Estimates, from a fitted model

For each compound: ML-estimated bandgap [eV]; ML-estimated ΔH_f [eV/atom]; ML-estimated incompressibility [GPa]; ML-estimated CTE [10⁻⁶/K]; ML-estimated optical dielectric constant
Y₂SiO₄(RuO₃) | 1.6 -3.03 182 6.0 4.5
Mg2As1.41P0.59O7 | 6.0 -2.40 108 7.1 2.8
Tl0.9K0.1Cl | 3.4 -1.16 20.4 32.1 4.3
Cd₂ZnS₃ | 2.7 -0.85 65 5.3 5.1
NaSrSb₀.₉As₀.₁O₄ | 3.9 -2.32 76 14.5 3.0
CdS0.66Te0.34 | 1.8 -0.67 55 4.2 5.9
SnSO | 2.4 -1.17 60 8.6 5.5
InSbS₃ | 1.7 -0.50 35.3 14.6 9